W$_{3}$Ni$_{3}$Mn$_{6}$Li$_{3}$O$_{19}$ (R$\bar{3}$m) / ML-r²SCAN+U / log moment slope with log volume 0.1
Li3VO6 (P21/c) / ML-r2SCAN / log moment slope with log volume 0.2